Machine-learning estimates, not calculations

ML-predicted HSE06 gives a complex of a Na atom occupying a Hf site and substitutional Se on the O sublattice in m-HfO2 a complex binding energy for total charge -3 of 0.77 eV.